According to ML-DFT-r2SCAN, cubic SnIrZrLi (#216) has a hole effective mass mh* of 0.8 m_e.

According to ML-r2SCAN+U+rVV10, Mg2ZnO6 (P63mc) has a hole effective mass mh* of 3.2 m_e.